Crystal, Symmetry, System, Method, Remark, Ionization potential [eV]
TiO5Se, Pnma, (100) facet, ML-r2SCAN, -, 8.80
PaLaO4, I41/amd, (114) facet, ML-r2SCAN, -, 6.16
NpBa2Li2S5, C2/m, (11-1) facet, ML-r2SCAN, -, 4.52
ErFe3Bi2Te3O18, Pc, (111) surface, ML-r2SCAN, 4f levels left out, 6.21
MgRb2H4, Pbam, (010) facet, ML-r2SCAN+rVV10, -, 3.79
RbAgUSe3, Cmcm, (010) surface, ML-r2SCAN+rVV10, -, 2.42
ilmenite-type potassium metaantimonate, -, (0001) facet, ML-r2SCAN+rVV10, -, 4.14
SrCaC2O6, C2/c, (100) facet, ML-r2SCAN, -, 6.38
Ga5Lu6Er9S30, R3m, (10-11) facet, ML-r2SCAN+rVV10, 4f levels left out, 5.73
MgBeSe2, I-42d, (102) surface, ML-r2SCAN, -, 6.33
ScAg3GeO5, Cm, (20-1) facet, ML-r2SCAN+U, -, 5.69
MnCN2, P63/mmc, (20-21) surface, ML-r2SCAN+rVV10, -, 4.49
Cs5GeBiAs2, Pnma, (001) facet, ML-r2SCAN, -, 1.85
AlCsSe2, C2/c, (010) facet, ML-r2SCAN, -, 4.68
magnesium orthotitanate, C2/m, (11-1) facet, ML-r2SCAN, -, 6.03
HfRaN2, R-3m, (0001) facet, ML-r2SCAN, -, 1.56
selenium dioxide, Pnma, (031) facet, ML-r2SCAN+rVV10, -, 7.99
aluminum arsenate, I41md, (100) facet, ML-r2SCAN, -, 8.14
Rb3CsB4S14, C2/c, (20-1) facet, ML-r2SCAN+rVV10, -, 4.77
SnGa8Si7O28, P1, (10-1) facet, ML-r2SCAN, -, 8.01
ordered CaTe0.5Se0.5, Pmmn, (001) facet, ML-r2SCAN, -, 4.91
BO2H, Cmc21, (530) facet, ML-r2SCAN+rVV10, -, 7.79
Ir5Sr9O24, R-3c, (11-20) facet, ML-r2SCAN, -, 4.10
Cu3NbPo4, P-43m, (311) facet, ML-r2SCAN+rVV10, -, 4.46